compound	theory	remark	work of separation [J/m²]
bilayer TiTaS$_{4}$	ML-r²SCAN+rVV10	this method failed a lab check	0.339
bilayer Sb$_{2}$SeS$_{2}$	ML-r²SCAN+rVV10	this method failed a lab check	0.287
bilayer GeH$_{2}$	ML-r²SCAN+rVV10	this method failed a lab check	0.186
bilayer PdSe	ML-r²SCAN+rVV10	this method failed a lab check	0.573
bilayer NiPS$_{3}$	ML-r²SCAN+rVV10	this method failed a lab check	0.276
bilayer Na$_{2}$Sn(OH)$_{6}$	ML-r²SCAN+rVV10	this method failed a lab check	0.434
bilayer SrCu$_{3}$Cl$_{2}$(OH)$_{6}$	ML-r²SCAN+rVV10	this method failed a lab check	0.732
bilayer WSSe	ML-r²SCAN+rVV10	this method failed a lab check	0.353
bilayer Ta$_{2}$SbSe$_{2}$	ML-r²SCAN+rVV10	this method failed a lab check	0.404
bilayer V$_{2}$IrS$_{2}$	ML-r²SCAN+rVV10	this method failed a lab check	0.444
bilayer AcSiTe	ML-r²SCAN+rVV10	this method failed a lab check	0.307
bilayer TaTe$_{2}$I$_{2}$	ML-r²SCAN+rVV10	this method failed a lab check	0.243
bilayer GeAsSe	ML-r²SCAN+rVV10	this method failed a lab check	0.272
bilayer HfNbS4	ML-r²SCAN+rVV10	this method failed a lab check	0.325
bilayer AlSiSe$_{3}$	ML-r²SCAN+rVV10	this method failed a lab check	0.246
bilayer In3Pb4	ML-r²SCAN+rVV10	this method failed a lab check	0.411
bilayer ZrTiTe$_{4}$	ML-r²SCAN+rVV10	this method failed a lab check	0.343
bilayer TaFe$_{2}$Te$_{3}$	ML-r²SCAN+rVV10	this method failed a lab check	0.340
bilayer CoCl$_{2}$	ML-r²SCAN+rVV10	this method failed a lab check	0.207
bilayer Ta$_{2}$PtS$_{7}$	ML-r²SCAN+rVV10	this method failed a lab check	0.319
bilayer GeS	ML-r²SCAN+rVV10	this method failed a lab check	0.461
bilayer LuSBr	ML-r²SCAN+rVV10	this method failed a lab check	0.220
bilayer LuCrP$_{3}$	ML-r²SCAN+rVV10	this method failed a lab check	0.422